## amorphous Ti38Pb23Nb20La19 oxide
ML-r2SCAN with HSE06's shift results
remark: a learned potential made the glass; this method failed a lab check
predicted band gap energy by the Tauc method: 3.83 eV

## AgGaW2O8 [#13], H at an interstitial site
ML-r2SCAN with HSE06 band edges results
remark: further charges may be stable
E(+1/0) - E_VBM: 2.75 eV

## HgCdSe2 [P-4m2]
ML-r2SCAN and r2SCAN+rVV10 results
ε(0): 17.2

## SrMg5(CO3)(PO4)3(OH) [P-1]
ML-r2SCAN+rVV10 results
predicted band-gap energy: 5.87 eV